ML estimates (not simulated directly).

formula & space group & system & theory & remark & result \\
\hline
Os & Fm-3m & dilute Si solute & ML-r2SCAN & - & solution energy E_sol (elemental solute reference) 0.49 eV \\
BeCdSn₂As₄ & I-4, #82 & Zn substitutional on Be & ML-DD-RSH-CAM & further charges may be stable & (+/0) thermodynamic transition level above the valence band edge 0.01 eV \\
SrMn2Bi2 & P-3m1 & (10-12) surface, from the bulk band edges & ML-r²SCAN+rVV10 & - & ionization potential 3.85 eV \\
EuDy₂S₄ & Pnma, #62 & - & ML-B3LYP & - & high-frequency dielectric constant 5.85 \\
Ca₂(CN₂)Cl₂ & Cmce, #64 & - & ML-r2SCAN & - & mean κ_lat at 300 K with no phonon–isotope scattering (r2SCAN phonon BTE) 3.5 W m-1 K-1 \\
ZrC (100)–monolayer PdS₂ interface & - & - & ML-r²SCAN+rVV10 & - & ideal work of separation (unrelaxed) 0.81 J m⁻² \\
RbTlRe₂O₈ & P-3m1, #164 & - & ML-HSE06 & - & estimated energy band gap 5.04 eV \\
Mg₃Al₂GeP₆ & I-4, #82 & - & ML-r2SCAN & - & ΔH_f -0.52 eV/atom \\
Yb₅SnBr₂ & P6₃/mcm, #193 & - & ML-r2SCAN & - & estimated energy band gap 0.00 eV \\
NbMoB₂ & Pmc2₁, #26 & (021) facet & ML-r2SCAN & - & specific surface energy 3.09 J m⁻² \\
TiV₂Se₇ & Pa-3, #205 & Ti–V antisite pair, charge: 0 & ML-r2SCAN & - & antisite pair formation energy (nearby sites) 0.46 eV \\
Pb₃Np₂Se₈ & C2/m, #12 & Np_Pb + Pb_Np antisite pair, charge: 0 & ML-r²SCAN+rVV10 & - & antisite pair formation energy (nearby sites) -0.03 eV \\